## amorphous Te$_{0.7}$Ti$_{0.21}$S$_{0.09}$
ML-r2SCAN+rVV10 results
remark: a learned potential made the glass
Young's modulus: 24 GPa

## VMg$_{4}$O$_{5}$ (#164), (11$\bar{2}$0) surface plane, from the bulk band edges
ML-r2SCAN+U results
ionization potential: 2.8 eV

## TiZrSr$_{2}$O$_{6}$ (#225), (111) surface plane
ML-r2SCAN+D4 results
ionization potential: 4.5 eV

## PbGa2S4 (Pnma)
ML-HSE06 hybrid DFT results
electronic permittivity: 6.8

## Bi$_{8}$Sn$_{2}$Ga$_{3}$ZnNa$_{7}$ (#44)
ML-r2SCAN+rVV10 results
energy of formation: -0.3 eV per atom

## TiO$_{2}$(100) [P4$_{2}$/mnm]/ZrCoBi(110) [F$\bar{4}$3m] interface
ML-r2SCAN+rVV10 results
remark: this method failed a lab check
work of separation: 1.5 J/m²

## Hf (#194), isolated Ru solute atom
ML-r2SCAN meta-GGA results
heat of solution from its element: 0.5 eV

## W(111)/single-layer MoS$_{2}$ junction
ML-r2SCAN+rVV10 with HSE06 band edges results
remark: this method failed a lab check
electron barrier: 0.7 eV

## PbTe(100) [Fm$\bar{3}$m] deposited on MoTe$_{2}$(0001) [P6$_{3}$/mmc]
ML-r2SCAN+rVV10 with HSE06 band edges results
valence offset (film less substrate): 0.4 eV

## Ca$_{3}$Sb$_{2}$Te$_{2}$S$_{4}$ (#166)
ML-r2SCAN+rVV10 results
mean electron mass: 0.3 electron masses

## Mn$_{3}$Ho$_{2}$Ca$_{3}$Na$_{2}$As$_{3}$F$_{11}$ (#129)
ML-r2SCAN meta-GGA results
remark: without LO-TO splitting
top optical phonon: 443 cm⁻¹

## MgCaNF (#129)
ML-r2SCAN meta-GGA results
remark: without LO-TO splitting
top optical phonon: 577 cm⁻¹

## Fe3Ti (P-4m2)
ML-r2SCAN, quasi-harmonic to first order results
mean linear thermal expansion at 300 K by r2SCAN: 10 10⁻⁶/K

## Au(111) bonded to rock salt-structured ZrN(110)
ML-r2SCAN+rVV10 results
remark: this method failed a lab check
work of separation: 2.7 J/m²

## Ga$_{2}$O$_{3}$ (#12), substitutional Ag impurity at the Ga site (Ag$_{Ga}$), in the growth that favours it most
ML-r2SCAN with HSE06 band edges results
remark: further charges may be stable
formation energy with Fermi level in mid gap: 2.8 eV

## amorphous Sr$_{0.54}$Hf$_{0.46}$O$_{1.46}$
ML-r2SCAN with HSE06's shift results
remark: a learned potential made the glass; this method failed a lab check
estimated Tauc gap: 5.2 eV

## junction between β-Al$_{1.5}$In$_{0.25}$Ga$_{0.25}$O$_{3}$ and β-Al$_{0.25}$In$_{0.25}$Ga$_{1.5}$O$_{3}$ (substrate: β-Ga$_{2}$O$_{3}$($\bar{2}$01))
an ML model of a dielectric-dependent hybrid + SOC results
remark: this method failed a lab check
electron barrier from the first layer into the second: -0.9 eV

## Fe(110) bonded to rhombohedral oxyfluoride-structured YOF(0001)
ML-r2SCAN+rVV10 with HSE06 band edges results
electron barrier: 2.7 eV

## amorphous Se-Si (10 at.% Si, balance Se)
ML-r2SCAN+D3 results
remark: a learned potential made the glass
estimated gap without tail states: 1.7 eV

## Ag (Fm-3m), dilute Si solute
ML-r2SCAN meta-GGA results
heat of solution from its element: 0.9 eV

## PtTl$_{2}$BrCl$_{5}$ (#107)
ML-r2SCAN+rVV10 results
mean electron mass: 0.6 electron masses

## Si3P4 (P-3m1)
ML-r2SCAN+rVV10 and HSE06 results
static permittivity: 11

## Al$_{3}$NaO$_{6}$H$_{2}$ (#166)
ML-r2SCAN meta-GGA results
electronic permittivity by r2SCAN: 2.9

## NiB on O-terminated diamond(110)
ML-r2SCAN with HSE06 band edges results
remark: this method failed a lab check
electron barrier: 3.3 eV

## ScNb3C4 (Pm-3m), (100) surface
ML-r2SCAN+rVV10 results
work function: 3.7 eV

## Pd$_{7}$LaP$_{2}$ (#139)
ML-r2SCAN meta-GGA results
estimated band gap: 0.0 eV

## YOF (#129), substitutional Zr impurity at the Y site (Zr$_{Y}$), in the growth that favours it most
ML-r2SCAN with HSE06 band edges results
remark: further charges may be stable
formation energy with Fermi level in mid gap: -0.4 eV

## junction between InGaAs (In fraction 0.9375) and In$_{0.8125}$Al$_{0.1875}$As$_{0.875}$P$_{0.125}$ (substrate: GaSb(001))
ML-HSE06 + SOC results
remark: this method failed a lab check
hole barrier from the first layer into the second: 0.1 eV

## CeAsO$_{4}$ (#14)
ML-HSE06 hybrid DFT results
estimated band gap: 4.2 eV

## ordered CdTe$_{0.25}$Se$_{0.75}$ (#160), H interstitial (H$_{i}$), in the growth that favours it most
ML-r2SCAN+rVV10 with HSE06 band edges results
remark: further charges may be stable
formation energy with Fermi level in mid gap: 1.6 eV

## amorphous Nb$_{0.54}$Ba$_{0.28}$Ge$_{0.09}$Si$_{0.09}$O$_{1.99}$
ML-r2SCAN with HSE06's shift results
remark: a learned potential made the glass; this method failed a lab check
estimated Tauc gap: 4.5 eV